All results below come from a machine-learned surrogate that estimates what the named method would give; none is a calculation or measurement. Some random noise has been added.

At the ML-predicted r2SCAN level, the energy of segregation (dopant at the optimal interface site minus dopant in the semiconductor) for an interface between BaGe and Si(111) containing a single Li interstitial (remark: an idealized interface) is -0.25 eV.
For the Ru interstitial with the S-on-P substitution as its nearest neighbour in InP, the ML-predicted HSE06 binding energy (energy released when two neutral defects form a neutral pair) is 0.3 eV.
According to ML-predicted HSE06, the pair binding energy for a vacancy on the Ga sublattice and one Zr atom in place of a host Ga atom in adjacent positions in the zinc-blende GaAs lattice (remark: all defects neutral) equals about 1.5 eV.
Checked the ML-predicted r2SCAN relaxed separation work (lower of the values for leaving the impurity on the film or on the substrate) for the interface between Os(0001) and ReB2(11-20) (rhenium diboride structure) containing C at 10.7 atoms per nm² (remark: not checked against measurements) and got 3.4 J/m2.
When a substitutional B atom at the boundary between Si(001) and a film of Rh (remark: an idealized interface) is treated with ML-predicted r2SCAN, the interfacial dopant segregation energy is -1.17 eV.
Our ML-predicted HSE06 estimate of the neutral complex binding energy for the O vacancy paired with a single Zr interstitial at nearest-neighbour distance in quartz-type GeO2 is about 1.63 eV.
The ML-predicted HSE06 pair binding strength (energy by which the neutral pair lies below its separate neutral constituents) for a substitutional Zr atom and an extra vanadium atom between lattice sites in adjacent positions in the germanium lattice is 2.00 eV.
The binding energy (cost of moving the two defects far apart, all species neutral) for a complex of W at an interstitial site and the Pt_i defect at nearest-neighbour separation in ZrO2, according to ML-predicted HSE06, is 0.6 eV.
